Neural-network predictions for possibly hypothetical materials.

When orthorhombic Ga2PdSn [Cmcm] is calculated with ML-r²SCAN, the ρ × λ (best axis) is 11 ×10⁻¹⁶ Ω m².